Surrogate-model predictions for materials that may not exist (not simulated directly)

| compound | symmetry | theory | me* [m_e] |
|---|---|---|---|
| PaRbN₂ | #166 | ML-r²SCAN+rVV10 | 1.7 |
| Rb₄GeTcO₆ | #5 | ML-r²SCAN | 9 |
| TaGaMnO₆ | #102 | ML-r²SCAN+U | 1.1 |
| NpLiK₂S₄ | #10 | ML-HSE06 with spin-orbit coupling where it matters, over all directions | 5 |
| SeI₂O₆ | #15 | ML-r²SCAN+rVV10 | 0.8 |
| GaMnH₄NF₆ | #7 | ML-r²SCAN+U | 0.5 |
| MnMgAc₂O₆ | #12 | ML-r²SCAN+U | 1.2 |
| Ca4Ga2O7 | P21/c | ML-r²SCAN | 0.4 |
| In3SeCl7 | P3m1 | ML-r²SCAN+rVV10 | 0.5 |
| AcGaMoO6 | P312 | ML-r²SCAN | 1.1 |
| UTm₂Se₅ | #62 | ML-r²SCAN | 1.8 |
| Cd₇Hf₂Ca₄Te₁₅ | #1 | ML-r²SCAN+rVV10 | 1.1 |
| InGd₃Sb₂O₉ | #4 | ML-r²SCAN | 1.3 |
| C₁₂H₂₃Al₂ClO | #2 | ML-r²SCAN+rVV10 | 4 |
| Ru₄CdZnMg₂S₁₀ | #81 | ML-r²SCAN | 1.8 |
| CaGa4S7 | Pmn21 | ML-r²SCAN | 0.5 |